This document contains no calculations or measurements, only machine-learned estimates of what each named method would give. Some random noise has been added.

ML-estimated HSE06 hybrid DFT puts the binding energy (positive if they attract) (between neutral defects) for H on Si's site next to Pd on Si's site in zinc-blende SiGe (F-43m, an ordered alloy) at about 1.6 eV.
The entry for corundum-type Ga2O3 (0001) covered first with 1.4e15 atoms/cm² of O and then with Ni (111) (remark: not checked against measurements) records the ML-estimated r2SCAN meta-GGA work of separation after relaxation as 0.83 J/m2.
With exchange and correlation described by ML-estimated r2SCAN+rVV10, the relaxed work of adhesion for Mo2N (001) coated with Re (0001), with F impurities at 8.9e14 cm⁻² at the boundary (remark: this method has passed no lab check, and failed one on pairs that react) is about 1.1 J/m2.
In the case of the Pb (111)/La2SiO5 (100) boundary decorated with O at an areal density of 5.7 nm^-2 (remark: this method failed a lab check: a work of adhesion's change between two substrates), the impurity-modified work of separation from ML-estimated r2SCAN+rVV10 is 0.91 J/m2.
For the relaxed separation work of bixbyite-type In2O3 (110) coated with Bi (0001), with 1.50 ML of Zr at the boundary (remark: this method failed a lab check: a work of adhesion's change between two substrates), ML-estimated r2SCAN+rVV10 yields 1.31 J/m2.
The predicted relaxed separation energy per unit area for an interface holding Mn at an areal density of 4.6 nm^-2 between Cu (001) and baddeleyite-type HfO2 (-111) (remark: this method failed a lab check: a work of adhesion's change between two substrates), using ML-estimated r2SCAN+rVV10, is 1.5 J/m2.
When Al at an interstitial site at the interface of a-Al2O3 on Si3Ge (001) (remark: an idealized interface; a learned potential made the glass) is treated with ML-estimated r2SCAN meta-GGA, the segregation energy per atom (most stable interface position minus a position inside the semiconductor) is -3.3 eV.
